Neural-network predictions (not simulated directly).

ML-r²SCAN gives the (11-22) surface of Th6MnN (space group P-31c) a work function Φ of 3.20 eV.